Read every value below as a machine-learned estimate of what the stated method would give, not as a calculation or measurement. Some random noise has been added.

In the estimated r2SCAN description of B-ended aluminium diboride-type ScB2(0001) coated with Sn(100), with an amount of H equivalent to 0.83 ML at the boundary (remark: not checked against measurements), the work of separation (relaxed separated slabs minus the joined interface, per unit area, with the impurity on its preferred side) is 0.4 J/m2.
Modelling the nearest-neighbour configuration of the O vacancy and substitutional Sb on the O site in ZnO (P63mc) (remark: all defects neutral) with estimated HSE06, one finds that the defect-defect binding energy is 1.6 eV.
For reference, the estimated r2SCAN relaxed work of separation (impurity left on the energetically preferred surface) for an overlayer of Rh(001) on B-ended NbB2(0001) (aluminium diboride structure) with an amount of Cl equivalent to 0.31 ML at the buried interface (remark: not checked against measurements) is 1.4 J/m².
Method: estimated HSE06; property: pair binding strength (energy by which the neutral pair lies below its separate neutral constituents); structure: the C_S substitutional defect and interstitial S on neighbouring sites in WS2 (P63/mmc); value: 2.7 eV.
Note on the Ni interstitial at the HfIr3/Si(111) interface (remark: an idealized interface): interfacial segregation energy with estimated r2SCAN is -1.7 eV.
Within estimated r2SCAN, the segregation energy per dopant atom for an interface between BaSi and Si(001) containing interstitial Cl (remark: an idealized interface) comes to -4.4 eV.
The value we adopt for the estimated HSE06 stepwise interstitial binding energy of the defect in Si made by adding an interstitial Ti atom to the Sb3V cluster (remark: all defects neutral) is about 2.1 eV.
For reference, the estimated r2SCAN energy of segregation (dopant at the optimal interface site minus dopant in the semiconductor) for substitutional B on the Si site located at the SiGe3(001)/amorphous Y0.8Ta0.2O1.7 boundary (remark: an idealized interface; a learned potential made the glass) is about -0.3 eV.
